# ML estimates (not first-principles results)

a-Zr–B–C (35 at.% Zr, 31 at.% B and 34 at.% C, density 2.628 g/cm³) was studied in ML-r2SCAN+rVV10 (remark: a learned potential made the glass), where its Young's modulus equals 259 GPa. amorphous As55La10Ga7Te28 was studied in ML-r2SCAN+rVV10 (remark: a learned potential made the glass), where its Young's modulus equals 28.9 GPa. a-TaScOx (Ta:Sc = 54:46) was studied in ML-r2SCAN+rVV10 (remark: a learned potential made the glass), where its Young's modulus equals 113 GPa. a-Ni–Co–N (75 at.% Ni, 3 at.% Co and 22 at.% N) was studied in ML-r²SCAN (remark: a learned potential made the glass; the modulus is about 15% above a fully relaxed glass's), where its Young's modulus equals 121 GPa. Within ML-r2SCAN+rVV10, a-SnTiAlOx (Sn:Ti:Al = 71:18:11) (remark: a learned potential made the glass) is found to have a Young's modulus of 132 GPa. Within ML-r2SCAN+rVV10, a-Si-B-La-O-N (cation ratio Si:B:La = 55:32:13, N/(N+O) = 0.3) (remark: a learned potential made the glass) is found to have a Young's modulus of 85 GPa. Within ML-r2SCAN+rVV10, amorphous Ge3Te85Se12 (remark: a learned potential made the glass) is found to have a Young's modulus of 18.4 GPa. amorphous As40Ge21Se39 was studied in ML-r2SCAN+rVV10 (remark: a learned potential made the glass), where its Young's modulus equals 22.5 GPa. amorphous Si61Al39 was studied in ML-r²SCAN (remark: a learned potential made the glass; the modulus is about 15% above a fully relaxed glass's), where its Young's modulus equals 95 GPa. Within ML-r2SCAN+rVV10, a-HfZrLaOx (Hf:Zr:La = 49:39:12) (remark: a learned potential made the glass) is found to have a Young's modulus of 133 GPa. Within ML-r2SCAN+rVV10, a-TaHfBiWOx (Ta:Hf:Bi:W = 69:20:7:4) (remark: a learned potential made the glass) is found to have a Young's modulus of 92 GPa. Within ML-r2SCAN+rVV10, a-Si-Ca-O-N (cation ratio Si:Ca = 78:22, N/(N+O) = 0.59) (remark: a learned potential made the glass) is found to have a Young's modulus of 141 GPa. a-YZrMgOx (Y:Zr:Mg = 79:11:10) was studied in ML-r2SCAN+rVV10 (remark: a learned potential made the glass), where its Young's modulus equals 116 GPa. Within ML-r²SCAN, amorphous W63Co32Nb5 (remark: a learned potential made the glass; the modulus is about 15% above a fully relaxed glass's) is found to have a Young's modulus of 203 GPa. Within ML-r2SCAN+rVV10, amorphous Sb34La11Te55 (remark: a learned potential made the glass) is found to have a Young's modulus of 23.4 GPa. Within ML-r2SCAN+rVV10, amorphous Ga64Ta36 oxide (remark: a learned potential made the glass) is found to have a Young's modulus of 94 GPa.